formula; symmetry; case; method; remark; result
Sr2V2O7; P-1; -; ML-r²SCAN+U; -; estimated band gap 3.6 eV
BaB5O7N; P21; neutral O vacancy defect, O-rich conditions; ML-r2SCAN meta-GGA; -; defect formation enthalpy ΔHf 6.1 eV
ZnNiBInO5; P3m1; -; ML-r²SCAN+U; -; incompressibility 178 GPa
Cr3Rh2O12; R-3; -; ML-r²SCAN+U; -; CBM effective mass 4 mₑ
CsSCN; Pnma; interstitial Cu; ML-r²SCAN+rVV10 with HSE06 band edges; further charges may be stable; E(-1/0) - E_VBM 3.8 eV
Ia-3 Lu2O3(100) on Pcca BiGaO3(001); -; -; ML-r²SCAN+rVV10 with HSE06 band edges; -; valence band offset of Lu2O3 with respect to BiGaO3 -0.7 eV
melt-quenched amorphous Bi2O3-PbO-TiO2 (18.6 mol% PbO and 11.9 mol% TiO2, balance Bi2O3); -; -; ML-r2SCAN meta-GGA; a learned potential made the glass; zero-frequency dielectric constant 25
Ta3Sb on top of AlGaAs2(001); -; -; ML-r2SCAN meta-GGA; -; interface energy 0.9 J/m2
Zn2(TeO3)I2; Pccn; I migration by the vacancy mechanism, charge: -1, path: the easiest; ML-r²SCAN+rVV10 on a learned potential's paths; -; migration barrier Em 0.8 eV
NbW5; Cmmm; (201) surface; ML-r²SCAN+rVV10; -; specific surface energy 3.8 J/m2
Rb3LiCe2S6; C2/m; (20-1)-oriented surface; ML-r²SCAN+rVV10; -; VBM depth below vacuum 4.4 eV
AlZn; Pm-3m; -; ML-r2SCAN meta-GGA; -; incompressibility 88 GPa
Ta8Al3Fe9Au; Pmmm; -; ML-r2SCAN meta-GGA; -; G 108 GPa
RhPd12Cu3; P4/mmm; -; ML-r2SCAN meta-GGA; -; bare plasma frequency ωpl 4.8 eV
melt-quenched amorphous Lu2O3-GeO2 (49.6 mol% GeO2, balance Lu2O3); -; -; ML-r²SCAN+rVV10; a learned potential made the glass; mass density ρm 7.8 g/cm^3
HfScCIr; P-3m1; (0001)-oriented surface; ML-r2SCAN meta-GGA; -; specific surface energy 1.6 J/m2